Properties predicted by machine learning (not calculations).

compound  functional  remark  result
CdTe/CdSeTe (Te content 62.5%) heterojunction (substrate: ZnTe(001))  ML-HSE06 + SOC  this method failed a lab check  conduction band offset of CdSe0.375Te0.625 with respect to CdTe -0.39 eV
In0.5625Ga0.4375As/Al0.125Ga0.875As on InP(001)  ML-HSE06 + SOC  this method failed a lab check  conduction band offset of Al0.125Ga0.875As with respect to In0.5625Ga0.4375As 0.33 eV
Zn0.4375Cd0.5625Se/Al0.8125Ga0.1875As0.8125Sb0.1875 on InAs0.6875P0.3125(001)  ML-HSE06 + SOC  this method failed a lab check  conduction band offset of Al0.8125Ga0.1875As0.8125Sb0.1875 with respect to Zn0.4375Cd0.5625Se 0.60 eV
AlGaN (Al content 18.75%)/In0.3125Al0.3125Ga0.375N heterojunction (substrate: GaN(0001))  ML-HSE06 + SOC  this method failed a lab check  conduction band offset of In0.3125Al0.3125Ga0.375N with respect to Al0.1875Ga0.8125N -0.71 eV